Surrogate-model predictions

β-Mg2Si(111)/cubic AlP(111)B junction by ML-r2SCAN+rVV10 → interfacial work of separation 0.94 J m-2
cubic LaNi2(111)/trigonal SrSb2O6(11-20) junction by ML-r2SCAN+rVV10 (remark: this method failed a lab check: work of separation) → interfacial work of separation 3.04 J m-2
Fm-3m HoS(100) on I4/mmm ZrH2(101) by ML-r2SCAN+rVV10 → interfacial work of separation 1.31 J m-2
Ag(001) in contact with orthorhombic perovskite-structured CaTiO3(100) by ML-r2SCAN+rVV10 (remark: this method failed a lab check: a work of adhesion's change between two substrates) → interfacial work of separation 0.72 J m-2
F-43m GaN(110) on Fd-3m ZnAl2O4(110) by ML-r2SCAN+rVV10 → interfacial work of separation 1.89 J m-2
P2/c MgWO4(110) on Pca21 HfO2(110) by ML-r2SCAN+rVV10 → interfacial work of separation 2.79 J m-2
hexagonal V2AlC(0001)/trigonal AgScSe2(10-10) junction by ML-r2SCAN+rVV10 (remark: this method failed a lab check: work of separation) → interfacial work of separation 2.79 J m-2
tetragonal Hf3Te2(001)/orthorhombic Cu2GeTe3(010) junction by ML-r2SCAN+rVV10 → interfacial work of separation 0.31 J m-2